K2PS5 (P-1) by ML-r2SCAN+rVV10 -> electron effective mass m* 1.78 m_e
SrCo3(As2O7)2 (P2_1/c) by ML-r2SCAN+U -> electron effective mass m* 0.45 m_e
Ba3Sr2Nb3Bi3Pb3O20 (Cc) by ML-DFT (r2SCAN) -> electron effective mass m* 0.68 m_e
CsRbTl2Br8 (cesium rubidium thallium bromide) (I-4) by ML-r2SCAN+rVV10 -> electron effective mass m* 0.64 m_e
Ta2Sb2S5O5 (P1) by ML-DFT (r2SCAN) -> electron effective mass m* 0.76 m_e
FrNa3Br4 (francium sodium bromide) (P2_1/c) by ML-r2SCAN+rVV10 -> electron effective mass m* 0.34 m_e
Cr3Se2SI3 (P-1) by ML-r2SCAN+rVV10 -> electron effective mass m* 1.47 m_e
RbHfTiN3 (Cmcm) by ML-DFT (r2SCAN) -> electron effective mass m* 0.44 m_e
Gd4OsBr4 (gadolinium osmium bromide) (C2/c) by ML-r2SCAN+rVV10 -> electron effective mass m* 3.3 m_e
Bi2MnHfS6 (bismuth manganese hafnium sulfide) (C2/m) by ML-r2SCAN+rVV10 -> electron effective mass m* 0.58 m_e
Cs3RbMn2TlCl10 (P4/nmm) by ML-r2SCAN+U+rVV10 -> electron effective mass m* 1.56 m_e
K2ZrTe3 (potassium zirconium telluride) (P2_1/c) by ML-r2SCAN+rVV10 -> electron effective mass m* 0.80 m_e
C4H4ClN3 (P21/c) by ML-r2SCAN+rVV10 -> electron effective mass m* 4.9 m_e
NaNi2IO6 (R-3) by ML-r2SCAN+U -> electron effective mass m* 0.64 m_e
Rb3V5O14 (rubidium vanadium oxide) (P31m) by ML-DFT (r2SCAN) -> electron effective mass m* 2.55 m_e
Cs2InPu3O12 (cesium indium plutonium oxide) (C2/m) by ML-DFT (r2SCAN) -> electron effective mass m* 3.8 m_e